formula & symmetry & method & reflectance at a wavelength of 550 nm [%] \\
\hline
hexagonal Fe$_{3}$TaSi$_{2}$ & P6/mmm & ML-r2SCAN & 52.1 \\
monoclinic Ti$_{5}$HfC$_{6}$ & C2/m & ML-r2SCAN & 45.7 \\
tetragonal RhNi$_{3}$Ca$_{2}$Te$_{4}$ & P-4m2 & ML-r2SCAN & 38.0 \\
monoclinic Ti$_{4}$ScS$_{8}$ & C2/m & ML-r2SCAN & 33.1 \\
Sc8Sb7AsPt8 & Immm & ML-r2SCAN & 45.7 \\
monoclinic Bi$_{2}$Au$_{6}$Ge & C2/m & ML-r2SCAN & 68.1 \\
cubic PdPt$_{4}$Y & F-43m & ML-r2SCAN & 59.3 \\
cubic RhTi$_{3}$ & Pm-3n & ML-r2SCAN & 62.2 \\